Neural-network predictions.

Calculations on the In0.8125Al0.125Ga0.0625As/Cd0.75Mg0.25S0.5Se0.5 heterojunction, (001) orientation, at the in-plane lattice constant of GaSb with ML-HSE06 + SOC (remark: this method failed a lab check) yield a CBO (Cd0.75Mg0.25S0.5Se0.5 relative to In0.8125Al0.125Ga0.0625As) of 0.41 eV.
With ML-r2SCAN, we obtain for SrCaIr (P-1) a K_0 of 36.3 GPa.
With ML-RPBE, we obtain for a (111) slab of SGe2 (Cmmm) a RPBE adsorption energy of O of 0.35 eV.
With ML-r2SCAN+rVV10, we obtain for C15H10BrNO2 (Cc) a hole effective mass m_h* of 8.3 m_0.